Rough figures, taken from calculations and perturbed at random

| Formula | Space group | System | Functional | Remark | Result |
|---|---|---|---|---|---|
| elemental silicon-I | - | pair made of C in an interstitial position and C in an interstitial position | approximate HSE | - | (0/−) thermodynamic transition level below the conduction band edge 0.06 eV |
| calcium difluoride | Fm-3m | pair made of H in an interstitial position and a F vacancy defect | approximate HSE | the atom fills the vacancy | (2+/0) thermodynamic transition level below the conduction band edge 4.95 eV |
| baddeleyite-type hafnium dioxide | - | pair made of Sn on the Hf site and C on the O site | approximate HSE | some electrons of C_O–Sn_Hf(-4) may be the host's own | (2−/4−) thermodynamic transition level below the conduction band edge -0.3 eV |
| zinc-blende ZnSe | F-43m | pair made of a Se vacancy defect and Cl on the Se site | approximate HSE | the host may rearrange around Cl_Se–v_Se(+1) | (3+/+) thermodynamic transition level below the conduction band edge 1.73 eV |
| m-zirconium oxide | - | pair made of Cl on the O site and C on the O site | approximate HSE | a level of C_O–Cl_O may be missing | (−/2−) thermodynamic transition level below the conduction band edge -0.11 eV |
| hafnium zirconate | Pc | pair made of N on the O site and Ga on the Hf site, ordered arrangement of the alloy atoms | approximate HSE | Ga_Hf–N_O(+4) has rearranged away from the named sites | (4+/3+) thermodynamic transition level below the conduction band edge 4.92 eV |
| β-trisilicon tetranitride | - | pair made of a N vacancy defect and Mg on the Si site | approximate HSE | - | (2−/3−) thermodynamic transition level below the conduction band edge 0.8 eV |
| disilicon dinitride oxide | Cmc2_1 | pair made of H in an interstitial position and an O vacancy defect | approximate HSE | v_O–H_i(+3) is lower with its parts further apart; the atom fills the vacancy | (3+/+) thermodynamic transition level below the conduction band edge 6.49 eV |